Neural-network predictions for known or invented materials (not simulated directly)

Ba3Sb2S7 (C2/c)
functional: ML-r²SCAN and r²SCAN+rVV10
static k value: 13.3

ordered Hg0.2Zn0.8Te0.8S0.2 (Imm2, no. 44)
functional: ML-r²SCAN and r²SCAN+rVV10
static k value: 12.0

Cd2GaSbO6 (R3)
functional: ML-r²SCAN+U and HSE06
static k value: 13.9

ordered Sn0.25Si0.75O2 (P3221, no. 154)
functional: ML-r2SCAN meta-GGA
static k value: 5.13

CsGa2BiS5 (P1, no. 1)
functional: ML-r²SCAN and HSE06
static k value: 14.0

C10H17NO3 (P-1)
functional: ML-r2SCAN meta-GGA
static k value: 3.71

Zn2V2O7 (C2/c)
functional: ML-r²SCAN and HSE06
static k value: 9.2

Y2Ti4O11 (C2/c, no. 15)
functional: ML-r2SCAN meta-GGA
static k value: 28.5

Mg2SiN4 (P-4, no. 81)
functional: ML-r2SCAN meta-GGA
static k value: 8.4

Zn2GeCl6 (P21/c, no. 14)
functional: ML-r²SCAN+U and HSE06
static k value: 9.2

Sr2Bi2O2Se3 (P-1)
functional: ML-r2SCAN meta-GGA
static k value: 37.3

Li2MoO4 (Fd-3m, no. 227)
functional: ML-r2SCAN meta-GGA
static k value: 9.6